| formula | space group | method | G [GPa] |
|---|---|---|---|
| Bi2SbSe | R-3m, No. 166 | ML-r2SCAN+rVV10 | 12.9 |